Machine-learning estimates, not calculations

diamond cubic elemental silicon in Fd$\bar{3}$m, No. 227, ($\mathrm{Co_{i}}$ + $\mathrm{Te_{Si}}$) complex by surrogate HSE → complex binding energy (energy cost of separating the pair) for n-type limit, E$_{F}$ = E$_{c}$ 0.45 eV
zincblende indium(III) phosphide, ($\mathrm{Fe_{In}}$ + $\mathrm{Cd_{In}}$) complex by estimated HSE → complex binding energy (energy cost of separating the pair) for E$_{F}$ = E$_{v}$ + E$_{g}$/2 0.05 eV
monoclinic gallia, ($\mathrm{In_{Ga}}$ + $\mathrm{Cu_{Ga}}$) complex by ML-estimated HSE → complex binding energy (energy cost of separating the pair) for ($\mathrm{Cu_{Ga}}$-$\mathrm{In_{Ga}}$)$^{•}$ formed from $\mathrm{Cu_{Ga}}^{•}$ + $\mathrm{In_{Ga}}^{×}$ 0.03 eV
2H-aluminium nitride, ($\mathrm{Si_{N}}$ + $\mathrm{P_{N}}$) complex by ML-estimated HSE → complex binding energy (energy cost of separating the pair) for ($\mathrm{P_{N}}$-$\mathrm{Si_{N}}$)$^{••}$ formed from $\mathrm{P_{N}}^{×}$ + $\mathrm{Si_{N}}^{••}$ 1.33 eV
2H-molybdenum(IV) sulfide, ($\mathrm{Li_{i}}$ + $\mathrm{Y_{Mo}}$) complex by ML-estimated HSE → complex binding energy (energy cost of separating the pair) for neutral defects 1.93 eV
monoclinic hafnium dioxide, ($\mathrm{Na_{i}}$ + $\mathrm{Y_{Hf}}$) complex by estimated HSE → complex binding energy (energy cost of separating the pair) for ($\mathrm{Y_{Hf}}$-$\mathrm{Na_{i}}$)$^{•}$ formed from $\mathrm{Y_{Hf}}^{×}$ + $\mathrm{Na_{i}}^{•}$ 0.14 eV
c-indium sesquioxide, ($\mathrm{Cl_{i}}$ + $\mathrm{O_{In}}$) complex by estimated HSE → complex binding energy (energy cost of separating the pair) for Fermi level at the host's own trapped hole's level 0.11 eV
diamond-cubic Ge in Fd-3m, interstitial Cr next to interstitial O by ML-predicted HSE → complex binding energy (energy cost of separating the pair) for ($\mathrm{Cr_{i}}$-$\mathrm{O_{i}}$)$^{•}$ formed from $\mathrm{Cr_{i}}^{•}$ + $\mathrm{O_{i}}^{×}$ 0.55 eV
hexagonal gallium(III) nitride, ($\mathrm{F_{N}}$ + $\mathrm{C_{Ga}}$) complex by surrogate HSE → complex binding energy (energy cost of separating the pair) for neutral defects 2.12 eV
bromellite (beryllia), ($\mathrm{Vac_{O}}$ + $\mathrm{Cl_{O}}$) complex by ML-HSE → complex binding energy (energy cost of separating the pair) for neutral defects 2.11 eV
α-quartz silicon dioxide, ($\mathrm{Zn_{Si}}$ + $\mathrm{S_{O}}$) complex by ML-estimated HSE → complex binding energy (energy cost of separating the pair) for ($\mathrm{S_{O}}$-$\mathrm{Zn_{Si}}$)$^{•••}$ formed from $\mathrm{S_{O}}^{••}$ + $\mathrm{Zn_{Si}}^{•}$ 6.44 eV
4H-SiC in P63mc, Be on C's site next to Mg on Si's site by ML-HSE → complex binding energy (energy cost of separating the pair) for E$_{F}$ = E$_{v}$ + E$_{g}$/2 0.29 eV
BN in F-43m, Zn on B's site next to interstitial H by ML-estimated HSE → complex binding energy (energy cost of separating the pair) for ($\mathrm{Zn_{B}}$-$\mathrm{H_{i}}$)$^{×}$ formed from $\mathrm{Zn_{B}}$′ + $\mathrm{H_{i}}^{•}$ 1.89 eV
zincblende SiGe, ($\mathrm{Ga_{Si}}$ + $\mathrm{C_{Si}}$) complex, alloy in an ordered configuration by ML-predicted HSE → complex binding energy (energy cost of separating the pair) for ($\mathrm{C_{Si}}$-$\mathrm{Ga_{Si}}$)′ formed from $\mathrm{C_{Si}}^{×}$ + $\mathrm{Ga_{Si}}$′ 0.09 eV
Si2N2O in Cmc21, Ga on O's site next to interstitial Li by estimated HSE → complex binding energy (energy cost of separating the pair) for E$_{F}$ = E$_{v}$ + E$_{g}$/2 1.66 eV
hafnium orthosilicate (HfSiO$_{4}$) in I4$_{1}$/amd, No. 141, ($\mathrm{Vac_{Hf}}$ + $\mathrm{Mg_{Si}}$) complex by ML-estimated HSE → complex binding energy (energy cost of separating the pair) for ($\mathrm{Mg_{Si}}$-$\mathrm{Vac_{Hf}}$)$^{×}$ formed from $\mathrm{Mg_{Si}}^{×}$ + $\mathrm{Vac_{Hf}}^{×}$ 2.43 eV
hexagonal germanium oxide, ($\mathrm{N_{i}}$ + $\mathrm{Zn_{Ge}}$) complex by ML-HSE → complex binding energy (energy cost of separating the pair) for ($\mathrm{Zn_{Ge}}$-$\mathrm{N_{i}}$)′′ formed from $\mathrm{Zn_{Ge}}$′′ + $\mathrm{N_{i}}^{×}$ 0.41 eV
indium gallium zinc oxide (InGaZnO$_{4}$) in P2/m, No. 10, ($\mathrm{Ta_{Zn}}$ + $\mathrm{Si_{Ga}}$) complex, alloy in an ordered configuration by ML-estimated HSE → complex binding energy (energy cost of separating the pair) for neutral defects -0.19 eV
MgO in Fm-3m, In on Mg's site next to Sn on Mg's site by ML-HSE → complex binding energy (energy cost of separating the pair) for ($\mathrm{In_{Mg}}$-$\mathrm{Sn_{Mg}}$)′ formed from $\mathrm{In_{Mg}}^{×}$ + $\mathrm{Sn_{Mg}}$′ 0.54 eV
wurtzite zinc(II) oxide in P6$_{3}$mc, No. 186, ($\mathrm{F_{i}}$ + $\mathrm{P_{O}}$) complex by surrogate HSE → complex binding energy (energy cost of separating the pair) for ($\mathrm{P_{O}}$-$\mathrm{F_{i}}$)$^{•}$ formed from $\mathrm{P_{O}}^{•}$ + $\mathrm{F_{i}}^{×}$ 2.22 eV
anatase titania, ($\mathrm{N_{O}}$ + $\mathrm{In_{Ti}}$) complex by surrogate HSE → complex binding energy (energy cost of separating the pair) for ($\mathrm{In_{Ti}}$-$\mathrm{N_{O}}$)$^{••••}$ formed from $\mathrm{In_{Ti}}$′ + $\mathrm{N_{O}}^{•••••}$ 0.67 eV
cubic diamond (carbon), ($\mathrm{Mn_{i}}$ + $\mathrm{Mn_{i}}$) complex by ML-HSE → complex binding energy (energy cost of separating the pair) for neutral defects 2.92 eV
zinc-blende CdTe in F-43m, Cl on Te's site next to Y on Cd's site by surrogate HSE → complex binding energy (energy cost of separating the pair) for ($\mathrm{Cl_{Te}}$-$\mathrm{Y_{Cd}}$)$^{••}$ formed from $\mathrm{Cl_{Te}}^{•}$ + $\mathrm{Y_{Cd}}^{•}$ -0.14 eV
zincblende gallium(III) arsenide, ($\mathrm{Se_{As}}$ + $\mathrm{Mo_{Ga}}$) complex by ML-HSE → complex binding energy (energy cost of separating the pair) for E$_{F}$ = E$_{v}$ + E$_{g}$/2 0.19 eV
monoclinic zirconium oxide, ($\mathrm{Ti_{Zr}}$ + $\mathrm{Nb_{Zr}}$) complex by surrogate HSE → complex binding energy (energy cost of separating the pair) for ($\mathrm{Nb_{Zr}}$-$\mathrm{Ti_{Zr}}$)′′ formed from $\mathrm{Nb_{Zr}}$′ + $\mathrm{Ti_{Zr}}$′ -0.16 eV
hexagonal lanthanum(III) oxide in P$\bar{3}$m1, No. 164, ($\mathrm{Fe_{i}}$ + $\mathrm{C_{La}}$) complex by surrogate HSE → complex binding energy (energy cost of separating the pair) for ($\mathrm{C_{La}}$-$\mathrm{Fe_{i}}$)$^{••••}$ formed from $\mathrm{C_{La}}^{•}$ + $\mathrm{Fe_{i}}^{•••}$ 0.99 eV
CuAu-type InGaAs$_{2}$, ($\mathrm{Mg_{In}}$ + $\mathrm{Ba_{In}}$) complex, alloy in an ordered configuration by ML-predicted HSE → complex binding energy (energy cost of separating the pair) for ($\mathrm{Ba_{In}}$-$\mathrm{Mg_{In}}$)$^{×}$ formed from $\mathrm{Ba_{In}}^{•}$ + $\mathrm{Mg_{In}}$′ 0.39 eV
alpha-aluminium oxide, ($\mathrm{Fe_{Al}}$ + $\mathrm{Ca_{Al}}$) complex by ML-predicted HSE → complex binding energy (energy cost of separating the pair) for ($\mathrm{Ca_{Al}}$-$\mathrm{Fe_{Al}}$)$^{×}$ formed from $\mathrm{Ca_{Al}}$′ + $\mathrm{Fe_{Al}}^{•}$ 0.89 eV
zincblende gallium(III) phosphide in F$\bar{4}$3m, No. 216, ($\mathrm{Mn_{i}}$ + $\mathrm{Cr_{i}}$) complex by surrogate HSE → complex binding energy (energy cost of separating the pair) for ($\mathrm{Cr_{i}}$-$\mathrm{Mn_{i}}$)$^{•}$ formed from $\mathrm{Cr_{i}}^{•}$ + $\mathrm{Mn_{i}}^{×}$ 0.88 eV